Values estimated by a neural network for possibly hypothetical materials.

K2AgAu2 (Imm2), (010) surface
functional: ML-r2SCAN+rVV10
work function Φ: 2.51 eV

La₂GdSc₃F₁₈ (P1̄)
functional: ML-r2SCAN meta-GGA
CBM effective mass: 48 m_e

Fe₄Ti (I4/mmm), (1 0 3) facet
functional: ML-r2SCAN meta-GGA
work function Φ: 4.02 eV

MnRuIrGa (F4̄3m), neutral vacant ruthenium site, in the ruthenium-rich limit
functional: ML-r2SCAN meta-GGA
E_f: 1.12 eV

TbNb2N4 (Cmcm), (023) surface
functional: ML-r2SCAN meta-GGA
surface energy γ: 1.66 J/m^2

Ca2CdZnS4 (Pmn21), (100) surface
functional: ML-r2SCAN+rVV10
surface energy γ: 0.58 J/m^2

α-W, Ga at infinite dilution
functional: ML-r2SCAN meta-GGA
impurity solution energy relative to its pure element: 0.75 eV

CsGd(CO₃)₂ (P1̄)
functional: ML-r2SCAN meta-GGA
remark: without LO-TO splitting
highest phonon wavenumber at q = 0 (without LO–TO splitting): 1572 1/cm